Neither calculated nor measured, every value below is a machine-learned model's estimate of what the named method would find. Some random noise has been added.

At the ML-estimated r2SCAN level, the separation energy per unit area (after relaxation, impurity kept on the side that minimizes the energy) for a layer of Pd(111) on a substrate of α-cristobalite-type SiO2(101) with 9.8e14 atoms/cm² of F sandwiched between them (remark: not checked against measurements) is 0.7 J/m2.
As for Au(001) on B-ended NbB2(0001) (aluminium diboride structure) with B at 1/2 monolayer coverage where the two meet (remark: this method has passed no lab check, and failed one on pairs that react), the work of separation after relaxation with ML-estimated r2SCAN+rVV10 comes out at 2.4 J/m2.
The ML-estimated r2SCAN+rVV10 functional places the relaxed film-substrate work of separation for the Cr(110)/CaF2(111) (fluorite structure) stack with 11.8 atoms/nm² of N between the layers (remark: this method failed a lab check: a work of adhesion's change between two substrates) at 0.3 J/m².
The table lists the ML-estimated r2SCAN relaxed work of separation for the Tl(0001)/MoSi2(101) (molybdenum disilicide structure) interface after the addition of 4.2 atoms of N per square nanometre (remark: not checked against measurements) as about 1.1 J/m².
The ML-estimated r2SCAN+rVV10 value of the work of separation (relaxed separated slabs minus the joined interface, per unit area, with the impurity on its preferred side) for an interface holding 8.6 S atoms per square nanometre between NiAl(110) and NbN(001) (rock salt structure) (remark: this method has passed no lab check, and failed one on pairs that react) is about 1.6 J/m².
The short answer is that the ML-estimated r2SCAN work of separation for Sc(0001) on W2C(111) (ζ-Fe2N structure) with H at an areal density of 10.2 nm^-2 between them (remark: not checked against measurements) is about 3.1 J/m².
We report the ML-estimated r2SCAN+rVV10 interfacial work of separation for a layer of W(110) on a substrate of rhombohedral perovskite-type LaAlO3(11-20) with a sheet density of 1.4e15 P atoms per cm² sandwiched between them (remark: this method failed a lab check: a work of adhesion's change between two substrates) as 0.65 J/m2.
This section concerns Fe(110) on Ni2B(101) (CuAl2 structure) with Zr at 13.4 atoms per nm² between them (remark: this method has passed no lab check, and failed one on pairs that react), whose work of separation (relaxed, with the impurity staying on whichever surface gives the lower energy) in ML-estimated r2SCAN+rVV10 is about 4.64 J/m².
We consider a layer of W(110) on a substrate of molybdenum disilicide-type MoSi2(101) with O at an areal density of 13.6 nm^-2 sandwiched between them (remark: this method has passed no lab check, and failed one on pairs that react), for which the ML-estimated r2SCAN+rVV10 work of adhesion (energy per area to part the interface into relaxed surfaces, leaving the impurity where the energy is lower) is 1.6 J/m2.
For the relaxed film-substrate work of separation of NiAl(110) on HfN(001) (rock salt structure) with an amount of Mn equivalent to 3/4 ML between them (remark: not checked against measurements), ML-estimated r2SCAN yields 3.2 J/m2.
This section concerns an overlayer of Ag(001) on Sc2O3(110) (bixbyite structure) with N at an areal density of 2.2 nm^-2 at the buried interface (remark: not checked against measurements), whose impurity-modified work of separation in ML-estimated r2SCAN is about 0.5 J/m².
Based on ML-estimated r2SCAN, the relaxed work of adhesion for the TiN(001)/anti-CdI2-type Ta2C(01-12) interface with 1.3e15 atoms/cm² of B (remark: not checked against measurements) is estimated at 1.9 J/m².
At the ML-estimated r2SCAN level, the work of separation after relaxation for W(110) in contact with TaN(10-10) (tungsten carbide structure) across an interface containing an amount of F equivalent to 0.92 ML (remark: not checked against measurements) is 0.0 J/m².
Entry for the Al(111)-on-Nb-ended aluminium diboride-type NbB2(0001) interface carrying O at 0.67 monolayer coverage (remark: not checked against measurements): ML-estimated r2SCAN interfacial work of separation = 1.87 J/m².
At the ML-estimated r2SCAN level, the relaxed adhesion energy (work per area to split the interface, minimized over which surface keeps the impurity) for the Re(0001)-on-wurtzite-type AlN(11-20) interface carrying 5.0e14 atoms/cm² of C (remark: not checked against measurements) is about 2.0 J/m2.
